Predictions of a model fitted to DFT (not first-principles results).

W3NiRh4 [No. 139] | ML-DFT (r2SCAN) | product of bulk resistivity and mean free path (ρ_0λ) along the optimal axis 10 ×10⁻¹⁶ Ω m²
Ni9Zn2Al [P4/mmm] | ML-DFT (r2SCAN) | product of bulk resistivity and mean free path (ρ_0λ) along the optimal axis 10 ×10⁻¹⁶ Ω m²
Mg6Te4SeS [No. 9] | ML-r2SCAN+rVV10 | hole effective mass along the c axis 1.9 m_0
LiIO4·3H2O [No. 186] | ML-DFT (r2SCAN) | phonon contribution to the Helmholtz free energy (T = 50 K) 166 meV atom⁻¹